Values estimated by a neural network (not first-principles results).

With ML-HSE06, we obtain for monoclinic K2MgGeSe4 [C2/c, monoclinic] an estimated SOC-corrected band gap of 2.58 eV.
With ML-HSE06, we obtain for triclinic Na4H7ONIBr [P-1, triclinic] an estimated SOC-corrected band gap of 4.63 eV.
Calculations on orthorhombic K4Rb2Na3Li3Se6 [Ibam, orthorhombic] with ML-HSE06 yield an estimated SOC-corrected band gap of 2.95 eV.
With ML-r²SCAN+rVV10, we obtain for monoclinic Ba2SbTe5 [Cm, monoclinic] an estimated SOC-corrected band gap of 0.00 eV.
With ML-r²SCAN+rVV10, we obtain for BaPb2H2(CO3)2 [R-3m] an estimated SOC-corrected band gap of 3.59 eV.
With ML-r²SCAN, we obtain for monoclinic LiCu2Te4 [C2/m, monoclinic] an estimated SOC-corrected band gap of 0.00 eV.
With ML-r²SCAN, we obtain for CaPd2 [P6/mmm] an estimated SOC-corrected band gap of 0.00 eV.
Calculations on SiPt2CuGa4 [R-3m] with ML-r²SCAN yield an estimated SOC-corrected band gap of 0.00 eV.
With ML-r²SCAN, we obtain for Cu3Pd4Zn4 [I-42m] an estimated SOC-corrected band gap of 0.00 eV.
With ML-r²SCAN, we obtain for rhombohedral Gd6TaO12 [R-3, rhombohedral] an estimated SOC-corrected band gap of 0.00 eV.
With ML-HSE06, we obtain for monoclinic BiMoO4F [P21/c, monoclinic] an estimated SOC-corrected band gap of 3.83 eV.
With ML-HSE06, we obtain for orthorhombic KLiCr2O7 [Pnma, orthorhombic] an estimated SOC-corrected band gap of 3.98 eV.